Estimates, from a fitted model

# ML-estimated elastic constant C11 [GPa]; ML-estimated formation enthalpy [eV per atom]; ML-estimated thermal conductivity [W/(m K)]
Nd2Ga6Fe: 144, -0.54, 14.4
CeRu4Al12: 224, -0.58, 5.1
In0.85Ga0.15PS4: 40.3, -0.52, 1.75
Zn0.74Fe0.18Mg0.08Al1.194Nd0.796O4: 271, -3.1, 3.03
TbEu3TaCo3O13: 287, -2.8, 3.11
Zn0.6Mn0.4S: 96, -1.0, 3.95
ZrCoBaCO6: 200, -2.6, 2.23
IrAs: 310, -0.33, 11.2
Na0.92Li0.08: 9.0, -0.02, 90
Mn0.02Pt0.98: 327, -0.01, 52
Tl3P0.4As0.6Se3: 30.2, -0.32, 0.306
ScGe2Ru2: 256, -0.65, 10.8
TmMn: 98, -0.07, 10.4
AlRhV: 289, -0.60, 15.5
B3Ga2(SnO4)3: 187, -2.2, 3.14
Mg3Ge3Sb2O12: 137, -2.2, 2.20